This document contains no calculations or measurements, only machine-learned estimates of what each named method would give. Some random noise has been added.

Evaluating the complex binding energy (sum of the two neutral formation energies minus that of the neutral pair) for Ru occupying one W site next to one Ru atom adsorbed on the sheet in monolayer WSe₂ with ML-HSE06 gives about 2.4 eV.
Method: ML-r²SCAN; property: solute segregation energy (energy with the dopant at its preferred interface site less that with it in the semiconductor); structure: an interface between NbRh₃ and Si(100) containing an interstitial Pd atom (remark: an idealized interface); value: about -1.4 eV.
For an interstitial Cu atom sitting between the Ti₃Sb film and the Si(100) surface (remark: an idealized interface), the bulk-to-interface segregation energy expected from ML-r²SCAN is -1.7 eV.
We report the ML-r²SCAN dopant segregation energy (best interface site relative to the semiconductor interior, negative if the interface is preferred) for an interstitial Cr atom at the junction of Pt₃Si (cementite type) and SiGe(100) (remark: an idealized interface) as -2.06 eV.
In the ML-r²SCAN description of the ScGe (CrB type)/Si(110) interface with the Se_Si substitutional defect (remark: an idealized interface), the minimum segregation energy (interface minus semiconductor interior, at the most favourable site) is -2.4 eV.
In the ML-r2SCAN+rVV10 description of the CuZn(110)/ZrN(001) (rock salt type) boundary decorated with Cr at a coverage of 0.12 ML (remark: this method has passed no lab check, and failed one on pairs that react), the relaxed adhesion energy (work per area to split the interface, minimized over which surface keeps the impurity) is 2.63 J m-2.
The interstitial binding energy (relative to the existing neutral cluster and a distant neutral interstitial, positive if bound) obtained with ML-HSE06 for the complex formed when a single Au interstitial joins the vacancy-centred S4V cluster in diamond cubic Si (Fd-3m) is 2.0 eV.
Estimated segregation energy (final minus initial energy as the dopant leaves the semiconductor interior for the best interface site) for P on a host lattice site at the boundary between SiGe(110) and a film of HfSi (FeB type) (remark: an idealized interface) (ML-r²SCAN): about -1.1 eV.
Checked the ML-r²SCAN dopant segregation energy (best interface site relative to the semiconductor interior, negative if the interface is preferred) for Te occupying one Ge site at the Ge(111) face beneath a layer of Gd₃Si₅ (remark: an idealized interface) and got -1.23 eV.
The table lists the ML-HSE06 defect-defect binding energy for Pd on the Mo sublattice in the first coordination shell of one Y atom in place of a host Mo atom in monolayer MoS₂ (remark: all defects neutral) as about 1.2 eV.
For a system consisting of the Y-Mn pair (Y$_\text{Si}$–Mn$_\text{Si}$) in zinc-blende Si$_{0.5}$Ge$_{0.5}$ (ordered arrangement of the alloy atoms), the ML-HSE06 association energy (neutral pair from neutral constituents, energy released on pairing) is about 1.3 eV.
Within ML-HSE06, the E<sub>b</sub> (neutral defects, energy cost of separating the pair) for the complex formed by a substitutional H dopant and a substitutional Cl dopant in Ge comes to 2.1 eV.
If you need the binding energy E<sub>b</sub> (energy released on pairing) for neutral pair from neutral constituents for a defect pair of an aluminum substitutional on zirconium and a palladium substitutional on zirconium in ordered Hf<sub>0.5</sub>Zr<sub>0.5</sub>O<sub>2</sub> (#7, an ordered alloy), ML-HSE06 gives 1.1 eV.
The ML-r²SCAN segregation energy per atom (most stable interface position minus a position inside the semiconductor) for substitutional Bi located at the Ge(111)/TiSi₂ (C54) boundary (remark: an idealized interface) is about -1.5 eV.
